Estimates for ideal, clean interfaces

{"formula": "trigonal SrGeTeO6(11-22)/hexagonal MgTe(10-10) stack", "xc": "ML-estimated r²SCAN+rVV10", "work of separation [J m-2]": 1.01}
{"formula": "hexagonal MoP(10-10)/orthorhombic SrCaSn(100) stack", "xc": "ML-estimated r²SCAN+rVV10", "remark": "this method failed a lab check: work of separation", "work of separation [J m-2]": 1.52}